Within ML-r2SCAN meta-GGA, neutral Va_Ge in tetragonal Zn2Ge25 in P-4n2, tetragonal (Ge-rich) is found to have a formation energy of 2.15 eV.
Within ML-r2SCAN meta-GGA, a ScSi/InGaP2(110) Schottky junction is found to have an interface energy of -0.29 J/m².